# ML estimates for materials that may not exist

compound & space group & system & method & remark & result \\
\hline
Hf$_3$Ca & #194 & - & ML-GGA-PBEsol & - & room-temperature resistivity 68 μΩ-cm \\
Nd(SeO$_3$)Cl & #62 & - & ML-r²SCAN & - & CBM effective mass 3.6 mₑ \\
Pm-3m NbRh3(100) on Pnma GeSe(001), fit 4 & - & - & ML-r2SCAN+rVV10 with HSE06 band edges & this method failed a lab check & n-type barrier height 0.80 eV \\
W$_2$B(101)–Pd(111) interface & - & - & ML-r2SCAN+rVV10 & this method failed a lab check & ideal work of separation 4.90 J/m^2 \\
EuBS$_3$O$_{12}$ & #15 & S–Eu antisite pair, charge: 0 & ML-r²SCAN & - & antisite pair formation energy (nearby sites) 5.19 eV \\
AlAs$_{1-x}$Sb$_x$ (x = 0.3125)/AlP$_{1-x}$Sb$_x$ (x = 0.5625) heterojunction, strained to InP (001) & - & - & ML-HSE06+SOC & this method failed a lab check & valence-band edge of AlAs$_{0.6875}$Sb$_{0.3125}$ above that of AlP$_{0.4375}$Sb$_{0.5625}$ -0.06 eV \\
LiF(001)–W(110) interface & - & - & ML-r2SCAN+rVV10 with HSE06 band edges & - & n-type barrier height 5.97 eV \\
NaDyS$_2$ & #194 & - & ML-r²SCAN & - & isotopically pure average lattice thermal conductivity at 300 K (r2SCAN, BTE) 3.9 W m⁻¹ K⁻¹ \\
ordered BaTe$_{0.5}$S$_{0.5}$ & #122 & at 300 K & ML-r2SCAN+rVV10 & - & isotopically pure κ$_{ph}$ 1.56 W m⁻¹ K⁻¹ \\
Al$_x$Ga$_{1-x}$P (x = 0.6875)/In$_x$Al$_{1-x}$As (x = 0.125) heterojunction, strained to Al$_{0.0625}$Ga$_{0.9375}$P (001) & - & - & ML-HSE06+SOC & this method failed a lab check & valence-band edge of Al$_{0.6875}$Ga$_{0.3125}$P above that of In$_{0.125}$Al$_{0.875}$As -0.67 eV \\
YAlO$_3$(100)–Sb(0001) interface & - & - & ML-r2SCAN+rVV10 with HSE06 band edges & - & n-type barrier height 3.80 eV \\
In0.8125Al0.1875Sb/In0.8125Al0.0625Ga0.125Sb on CdTe(001) & - & - & ML-HSE06+SOC & this method failed a lab check & conduction-band edge of In$_{0.8125}$Al$_{0.0625}$Ga$_{0.125}$Sb above that of In$_{0.8125}$Al$_{0.1875}$Sb -0.18 eV \\
Zr11VO24 & Pmm2 & - & ML-HSE06 & - & clamped-ion dielectric permittivity ε(∞) 4.71 \\
a-SnO$_2$-Ga$_2$O$_3$-ZnO (22 mol% Ga$_2$O$_3$ and 11 mol% ZnO, balance SnO$_2$) & - & - & ML-r2SCAN+rVV10 & a learned potential made the glass & formation energy per atom -1.81 eV atom⁻¹ \\
ThAl$_5$(10$\bar{1}$0) surface & #191 & - & ML-r²SCAN & - & surface energy 1.14 J/m^2 \\
Na$_8$Tb$_3$YIn$_4$Cl$_{24}$ & #146 & - & ML-r2SCAN+rVV10 & - & effective hole mass 4.7 mₑ \\